Output of a DFT surrogate for possibly hypothetical materials

crystal, symmetry, method, remark, result
"cubic HoTe (100)/cubic BaSnO3 (110) interface, coincidence cell 3", -, ML-r2SCAN+rVV10, this method failed a lab check, work of separation W_sep 2.3 J/m²
BaCu3O4, Cmmm, ML-r2SCAN+U+rVV10, -, ΔEf -1.4 eV atom⁻¹
a-Ti0.72Zr0.2La0.08O1.96, -, ML-r2SCAN+rVV10, a learned potential made the glass, dens. 4.5 g/cm3
BaZnIn2Sn, I4mm, ML-DFT-r2SCAN, -, plasma energy 3.8 eV
Sn5O6, P21/c, ML-r2SCAN and r2SCAN+rVV10, -, static dielectric constant ε0 12
amorphous Sn45W26Zn18Si11 oxide, -, ML-r2SCAN+rVV10, a learned potential made the glass, elastic modulus 82 GPa
rhombohedral BiAlO3 (11-20) grown on cuprite Cu2O (110), -, ML-r2SCAN+rVV10 with HSE06 band edges, -, VBM of the film relative to the substrate -2.1 eV
Sr2MgN, Cmcm, ML-DFT-PBEsol, -, estimated E_gap 0.0 eV